Surrogate-model predictions

According to ML-r2SCAN+rVV10, a Mo<sub>5</sub>Si<sub>3</sub>(110) (I4/mcm)/WC(11-20) (P-6m2) stack has a W<sub>sep</sub> of 4.52 J m⁻².
At the ML-r2SCAN+rVV10 level, a KErS<sub>2</sub>(0001) (R-3m)/CuInSe<sub>2</sub>(110) (I-42d) stack shows a W<sub>sep</sub> of 0.28 J m⁻².
According to ML-r2SCAN+rVV10, a SiO<sub>2</sub>(001) (P4<sub>3</sub>2<sub>1</sub>2)/Rb<sub>2</sub>PtC<sub>2</sub>(10-10) (P-3m1) stack has a W<sub>sep</sub> of 0.89 J m⁻².
According to ML-r2SCAN+rVV10, I41md NbAs(001) on Immm LiC(011) (remark: this method failed a lab check: work of separation) has a W<sub>sep</sub> of 2.14 J m⁻².
At the ML-r2SCAN+rVV10 level, an Ir(100) (Fm-3m)/Cs<sub>2</sub>Se<sub>3</sub>(010) (Cmc2<sub>1</sub>) stack (remark: this method failed a lab check: work of separation) shows a W<sub>sep</sub> of 1.84 J m⁻².
According to ML-r2SCAN+rVV10, a PdF<sub>4</sub>(100) (Fdd2)/Mg<sub>2</sub>PN<sub>3</sub>(100) (Cmc2<sub>1</sub>) stack has a W<sub>sep</sub> of 3.28 J m⁻².
According to ML-r2SCAN+rVV10, a Pt(111) (Fm-3m)/ZrOS(110) (P2<sub>1</sub>3) stack (remark: this method failed a lab check: work of separation) has a W<sub>sep</sub> of 1.82 J m⁻².
According to ML-r2SCAN+rVV10, Nb(110) on FeB-structured TiB(101) (remark: this method has passed no lab check, and failed one on pairs that react) has a W<sub>sep</sub> of 5.25 J m⁻².
At the ML-r2SCAN+rVV10 level, a WSi<sub>2</sub>(001) (I4/mmm)/Re(10-10) (P6<sub>3</sub>/mmc) stack shows a W<sub>sep</sub> of 4.97 J m⁻².
At the ML-r2SCAN+rVV10 level, Fm-3m AcH2(110) on P-31m Ta2N(11-2-1) shows a W<sub>sep</sub> of 1.58 J m⁻².
According to ML-r2SCAN+rVV10, a Cu<sub>2</sub>SnS<sub>3</sub>(010) (Cc)/CuGaSe<sub>2</sub>(110) (I-42d) stack has a W<sub>sep</sub> of 1.26 J m⁻².
At the ML-r2SCAN+rVV10 level, an AlSb(110) (F-43m)/YCrO<sub>3</sub>(001) (Pnma) stack shows a W<sub>sep</sub> of 1.33 J m⁻².
At the ML-r2SCAN+rVV10 level, a Ti<sub>2</sub>GaC(0001) (P6<sub>3</sub>/mmc)/FeRh(100) (Pm-3m) stack shows a W<sub>sep</sub> of 4.27 J m⁻².
At the ML-r2SCAN+rVV10 level, a RuAl<sub>2</sub>(111) (Fddd)/CdO(100) (Fm-3m) stack shows a W<sub>sep</sub> of 2.28 J m⁻².
At the ML-r2SCAN+rVV10 level, R-3m RbNdO2(0001) on F-43m ZnS(111)A shows a W<sub>sep</sub> of 0.53 J m⁻².
According to ML-r2SCAN+rVV10, a V<sub>3</sub>B<sub>2</sub>(201) (P4/mbm)/BiOI(001) (P4/nmm) stack (remark: this method failed a lab check: work of separation) has a W<sub>sep</sub> of 0.67 J m⁻².